Estimates for ideal, clean interfaces

Task: estimate the ML-estimated r2SCAN+rVV10 result for R-3m Sb(0001) on a Fm-3m Pd(111) substrate.
Answer: work of separation W<sub>sep</sub> 2.16 J/m^2

Task: estimate the ML-estimated r2SCAN+rVV10 result for Fm-3m TaN(100) on a F-43m InAs(110) substrate (remark: this method failed a lab check: work of separation).
Answer: work of separation W<sub>sep</sub> 1.22 J/m^2

Task: estimate the ML-estimated r2SCAN+rVV10 result for P4/nmm ZrSiS(001) on P4/nmm LaOF(100) (remark: this method failed a lab check: work of separation).
Answer: work of separation W<sub>sep</sub> 0.52 J/m^2

Q: What does ML-estimated r2SCAN+rVV10 give for Cmcm ZrSi<sub>2</sub>(001) on a Pnma IrGe(011) substrate?
A: The work of separation W<sub>sep</sub> is 2.6 J/m^2.

Q: What does ML-estimated r2SCAN+rVV10 give for P6/mmm YSi<sub>2</sub>(10-10) on a R-3m TlErS<sub>2</sub>(0001) substrate (remark: this method failed a lab check: work of separation)?
A: The work of separation W<sub>sep</sub> is 0.3 J/m^2.

Task: estimate the ML-estimated r2SCAN+rVV10 result for Pm-3m NbIr<sub>3</sub>(111) on a P6<sub>3</sub>/mmc Na<sub>3</sub>P(0001) substrate (remark: this method failed a lab check: work of separation).
Answer: work of separation W<sub>sep</sub> 1.78 J/m^2

Q: What does ML-estimated r2SCAN+rVV10 give for I-4 Ni<sub>3</sub>P(110) on a Pm-3m ErMg(110) substrate?
A: The work of separation W<sub>sep</sub> is 3.2 J/m^2.

Q: What does ML-estimated r2SCAN+rVV10 give for F-43m ZnSe(110) on a Fm-3m Rb<sub>2</sub>TeCl<sub>6</sub>(110) substrate?
A: The work of separation W<sub>sep</sub> is 0.35 J/m^2.

Task: estimate the ML-estimated r2SCAN+rVV10 result for R-3m RbNdSe<sub>2</sub>(10-14) on a P-4m2 HgCdTe<sub>2</sub>(112) [zincblende (110)] substrate.
Answer: work of separation W<sub>sep</sub> 0.37 J/m^2

Task: estimate the ML-estimated r2SCAN+rVV10 result for Os(0001) deposited on Ga-terminated Ti<sub>2</sub>GaC(0001) (211 MAX type) (remark: this method has passed no lab check, and failed one on pairs that react).
Answer: work of separation W<sub>sep</sub> 4.18 J/m^2

Task: estimate the ML-estimated r2SCAN+rVV10 result for Cu<sub>3</sub>Au(111) deposited on KMgF<sub>3</sub>(110) (cubic perovskite type) (remark: this method failed a lab check: a work of adhesion's change between two substrates).
Answer: work of separation W<sub>sep</sub> 0.48 J/m^2

Task: estimate the ML-estimated r2SCAN+rVV10 result for I4/mmm SrGa4(101) on P-62m TaN(11-20).
Answer: work of separation W<sub>sep</sub> 1.46 J/m^2